These calculated values have been blurred a little, so none is exact.

With the approximate r²SCAN (VASP, unrelaxed) functional, the ΔSBH for electrons for sample 2 of the junction between amorphous Zr0.50Si0.50 and the underlying Si with one Sb atom in an interstice of the film (site 2, coordination shell of 4 Zr and 5 Si) works out to 0.09 eV.
The approximate HSE06 (Ansatz, unrelaxed) ΔSBH for electrons for B substituting for Si in plane 3 (site 2, 4 Si neighbors) at the a-Ti0.50Si0.50/Si interface, sample 22 is 0.9 eV.
If you need the ΔSBH for electrons for B_Si at the a-Ti0.50Si0.50/Si contact (sample 15, plane 2, site 4, neighbours: 1 Ti, 4 Si), approximate r²SCAN (VASP, relaxed) gives about 0.12 eV.
For the ΔSBH for electrons for the In-doped a-Ti0.50(Si,Ge)0.50/Si0.5Ge0.5 contact (sample 9, dopant on Ge site 4 in plane 3, with 2 Ge and 2 Si neighbors), the approximate r²SCAN (VASP, relaxed, spin orbit: False) value is about 0.47 eV.
Here the ΔSBH for electrons for As for Ge in the film (site 3, with 5 Ti and 2 Ge as neighbours) at a contact of amorphous Ti0.50(Si,Ge)0.50 on Si0.5Ge0.5, sample 3 is given by approximate HSE06 with spin–orbit coupling as about 0.2 eV.
Note that the approximate r²SCAN (VASP, unrelaxed, k points: 4) ΔSBH for electrons for an amorphous Ti0.50(Si,Ge)0.50 contact to Si0.5Ge0.5 (sample 13) with one Ge atom in the film (site 1, coordinated to 5 Ti and 1 Ge) replaced by Ga is 0.16 eV.
For B-doped a-Ti0.50(Si,Ge)0.50/Si0.5Ge0.5 contact sample 6 (dopant on Si site 1, plane 3, coordination: 2 Ge + 2 Si), the ΔSBH for electrons at the approximate r²SCAN (VASP, relaxed, k points: 4) level of theory is about 0.3 eV.
For Ga-doped a-Ti0.50(Si,Ge)0.50/Si0.5Ge0.5 contact sample 11 (dopant on Si site 1, plane 1, coordination: 2 Ge + 2 Si), the ΔSBH for electrons at the approximate HSE06 with spin–orbit coupling level of theory is about 0.58 eV.
The approximate r²SCAN (VASP, relaxed, cells: 2) functional places the ΔSBH for electrons for B for Si in the film (site 1, with 2 Ti and 4 Si as neighbours) at a contact of amorphous Ti0.50Si0.50 on Si, wide sample 4 at about 0.1 eV.
With exchange and correlation described by approximate r²SCAN (VASP, relaxed, cells: 2), the ΔSBH for electrons for S for Si in plane 2 (site 4, with 1 Co and 4 Si as neighbours) at a contact of amorphous Co0.50Si0.50 on Si, sample 2 is about -0.5 eV.
Approximate r²SCAN (VASP, relaxed) | the amorphous Ti0.50(Si,Ge)0.50 contact to Si0.5Ge0.5 with Ge replaced by As at film site 11 (neighbouring atoms 5 Ti, 2 Ge and 1 Si, sample 11) | ΔSBH for electrons | about 0.15 eV
The approximate HSE06 with spin–orbit coupling ΔSBH for electrons for P for Ge in plane 4 (site 6, with 2 Ge and 2 Si as neighbours) at a contact of amorphous Ti0.50(Si,Ge)0.50 on Si0.5Ge0.5, wide sample 6 is -0.46 eV.
